| compound | case | functional | ionization potential (IP) [eV] |
|---|---|---|---|
| n = 2 Ruddlesden–Popper Ba3Hf2S7 | (1 1 2) face, from the bulk band edges | ML-HSE06 hybrid DFT | 5.4 |